Estimates for ideal, clean interfaces

{"compound": "NbGa3(001) (I4/mmm) on top of B6O(01-12) (R-3m)", "method": "surrogate r2SCAN+rVV10", "remark": "this method failed a lab check: work of separation", "ideal work of separation [J m⁻²]": 2.78}
{"compound": "PdAs2(110) (Pa-3) on top of BaNb7O9(001) (P4/mmm)", "method": "surrogate r2SCAN+rVV10", "ideal work of separation [J m⁻²]": 0.92}
{"compound": "Fd-3m TiW(111) [bcc (111)] on Cmcm YSi(001)", "method": "surrogate r2SCAN+rVV10", "ideal work of separation [J m⁻²]": 3.04}
{"compound": "Pm-3n V3Ge(110) on P63/mmc Co(10-10)", "method": "surrogate r2SCAN+rVV10", "ideal work of separation [J m⁻²]": 4.64}
{"compound": "CuPd(110) on TaN(11−20) (ε-TaN structure)", "method": "surrogate r2SCAN+rVV10", "remark": "this method has passed no lab check, and failed one on pairs that react", "ideal work of separation [J m⁻²]": 2.2}
{"compound": "SrTe(100) (Fm-3m) on top of CsF(100) (Fm-3m)", "method": "surrogate r2SCAN+rVV10", "ideal work of separation [J m⁻²]": 0.45}
{"compound": "Ta2GaC(0001) (P63/mmc) on top of Y5Ge3(0001) (P63/mcm)", "method": "surrogate r2SCAN+rVV10", "ideal work of separation [J m⁻²]": 3.33}
{"compound": "Sr(111)/Ga2O3(010) (β-gallia type) stack", "method": "surrogate r2SCAN+rVV10", "remark": "this method failed a lab check: a work of adhesion's change between two substrates", "ideal work of separation [J m⁻²]": 2.95}
{"compound": "Imma Zn2SnO4(100) [spinel (110)] on Fm-3m PbS(110)", "method": "surrogate r2SCAN+rVV10", "ideal work of separation [J m⁻²]": 1.34}
{"compound": "P63/mmc Zn(0001) on Imma BaAg2(011)", "method": "surrogate r2SCAN+rVV10", "ideal work of separation [J m⁻²]": 1.25}
{"compound": "Cd(0001)/N-terminated TaN(10−12) (tungsten carbide type) stack", "method": "surrogate r2SCAN+rVV10", "remark": "this method has passed no lab check, and failed one on pairs that react", "ideal work of separation [J m⁻²]": 1}
{"compound": "Fd-3m Si(100) on I4/mmm Sr2TiO4(001)", "method": "surrogate r2SCAN+rVV10", "ideal work of separation [J m⁻²]": 2.13}